Machine-learning estimates, not calculations

| Crystal | Symmetry | Case | Theory | Remark | Result |
|---|---|---|---|---|---|
| ordered Hf₀.₅Zr₀.₅O₂ | Pc, #7 | nearest-neighbor Sc_Hf–V_Zr pair, ordered arrangement of the alloy atoms | surrogate HSE06 | shallow levels aren't counted | (0/1-) defect level above the top of the valence band 1.11 eV |
| beta-Ga2O3 | C2/m | Mo on Ga's site next to Si on O's site | ML-estimated HSE06 | shallow levels aren't counted | (3+/2+) defect level above the top of the valence band 1.84 eV |
| cubic Y2O3 | Ia-3 | F on O's site next to interstitial C | surrogate HSE06 | shallow levels aren't counted | (0/1-) defect level above the top of the valence band 3.32 eV |
| hexagonal gallium mononitride | - | nearest-neighbor In_Ga–P_Ga pair | ML-HSE06 | shallow levels aren't counted | (2+/0) defect level above the top of the valence band 2.94 eV |